| Compound | Space group | System | Method | Remark | Result |
|---|---|---|---|---|---|
| MgTi2Ir3 | P4/mmm | - | ML-HSE06 hybrid DFT | - | predicted VBM–CBM gap 0.00 eV |
| Mg7ZrP4C3N6 | P-1 | - | ML-GW (G0W0@r2SCAN) | - | predicted VBM–CBM gap 2.36 eV |
| Sr2AgO2F | R-3m | - | ML-r2SCAN meta-GGA | - | hole effective mass mh* 10.7 m0 |
| titanium containing dissolved indium at 500 kelvin | - | - | ML-r2SCAN meta-GGA | - | free energy change per solute atom on segregation from the bulk to grain boundaries -0.24 eV |
| amorphous Ge49Al23Zr18S10 oxide | - | - | ML-r2SCAN meta-GGA | a learned potential made the glass | static relative permittivity 8.4 |
| ScSn2–Ge(110) interface | - | - | ML-r2SCAN with HSE06 band edges | this method failed a lab check | Schottky barrier Φn 0.44 eV |
| Zn5H3Br2Cl3F2 | R3m | - | ML-r2SCAN meta-GGA | - | E_form -1.15 eV atom⁻¹ |
| Ca2H3I | P-3m1 | (0001) surface, from the bulk band edges | ML-HSE06 hybrid DFT | - | IP 5.16 eV |